Estimates, from a fitted model

compound | ML-estimated bulk modulus K [GPa]
SrAu0.8Ge3.2 | 72
RbFe4Bi12 (Im-3) | 49
Na6Sr3Ta2O11 | 80
PrTmO3 | 150
Ag2PbTi2S6 | 58
Nd0.4Ti0.6 | 60
Ca2Ir3O9 | 130
Al0.76La0.24Ru | 150